Approximate values from a learned model for possibly hypothetical materials (not calculations)

| formula | space group | system | theory | remark | result |
|---|---|---|---|---|---|
| (10-12) CaZnW2O8 surface | P-3m1, No. 164 | from the bulk band edges | ML-HSE06 | - | IP 8.98 eV |
| BiInNbO6 | P2 | - | ML-PBEsol | - | shear modulus μ 55 GPa |
| Ba2Mg2TiP4 | P42/mcm, No. 132 | at a temperature of 300 K | ML-r2SCAN | - | phonon thermal conductivity of the isotopically pure crystal 3.7 W/(m·K) |
| (001) Pb2RhWO6 surface | I4/m, No. 87 | - | ML-r2SCAN | - | specific surface energy 0.83 J m-2 |
| Na3LiNp2S6 | C2/m, No. 12 | - | ML-r2SCAN | - | conduction-band effective mass 13.3 m0 |
| BiScO3–SrGeO3 heterointerface (substrate: PrScO3(001)) | - | - | an ML model of a dielectric-dependent hybrid + SOC | this method failed a lab check | hole barrier from BiScO3 into SrGeO3 0.61 eV |
| orthorhombic AlInN2(100) [wurtzite (11-20)] with a tetragonal PdHg(111) overlayer | - | - | ML-r2SCAN+rVV10 | this method failed a lab check | interface separation energy 1.73 J m-2 |
| PbGeO3–CaTi0.25Zr0.75O3 heterointerface (substrate: BaTiO3(001)) | - | - | an ML model of a dielectric-dependent hybrid + SOC | this method failed a lab check | electron barrier from PbGeO3 into CaZr0.75Ti0.25O3 2.98 eV |
| K4S3Cl3 | P-3m1 | - | an ML model of an optimally tuned hybrid with spin-orbit coupling | - | predicted bandgap 4.48 eV |
| Cs2NaN3O6Te3 | P-1 | (11-1) surface | ML-r2SCAN | - | specific surface energy 0.14 J m-2 |
| W2V3Zn | Pmm2 | - | ML-r2SCAN | - | formation enthalpy -0.02 eV atom⁻¹ |
| (100) KRb3Cd4As4 surface | Cmme, No. 67 | - | ML-r2SCAN | - | IP 2.17 eV |
| (10-11) Sr2Te(AsO4)2 surface | R-3m, No. 166 | - | ML-PBEsol | - | specific surface energy 0.35 J m-2 |
| Y3AlO6 | Cmc21 | N on O's site | ML-r2SCAN with HSE06 band edges | further charges may be stable | (0/-) acceptor level above the valence band 2.21 eV |
| amorphous SiO2/HfO2 with a dipole layer of Ra oxide | - | - | ML-r2SCAN | a learned potential made the glass; this method failed a lab check; the HfO2 is largely crystalline | threshold voltage shift -1.120 V |
| AlGaN2(000-1) with a V3Sb overlayer | - | - | ML-r2SCAN with HSE06 band edges | this method failed a lab check | n-type SBH 1.65 eV |
| orthorhombic P2O5(100)/stannite Cu2CdSnTe4(103) interface | - | - | ML-r2SCAN+rVV10 with HSE06 band edges | - | hole barrier from P2O5 into Cu2CdSnTe4 -6.18 eV |
| Na2PtO3 | C2/m | - | ML-HSE06 | - | formation enthalpy -1.21 eV atom⁻¹ |
| UH18C8O12 | P-1, No. 2 | neutral C vacancy (V_C), C-rich conditions | ML-r2SCAN+rVV10 | - | defect formation energy 0.64 eV |
| GaCo/a-SiO2 | - | - | ML-r2SCAN | a learned potential made the glass; this method failed a lab check | WF_eff 4.25 eV |
| Pd2CuAg6 | C2/m | (001) surface | ML-RPBE | - | CO adsorption energy (RPBE) -0.72 eV |
| Cs3VO3Se | R3c, No. 161 | - | ML-r2SCAN+rVV10 | - | conduction-band effective mass 7.1 m0 |
| Sc4IrSeS2 | P2/m, No. 10 | - | ML-r2SCAN | - | predicted bandgap 0.00 eV |
| SrOF | R-3, No. 148 | F on the O site (F_O) | ML-r2SCAN with HSE06 band edges | further charges may be stable | (+/0) donor level above the valence band 1.17 eV |